Per our discussion, Ag2GeSe4Pb has an ML-estimated bandgap of 1.13 electron volts.